Approximate values from a learned model for materials that may not exist:

ML-r²SCAN gives Fe3Ti4YbGe3C4 in #12 a resistivity ρ at 300 K of 80 μΩ·cm.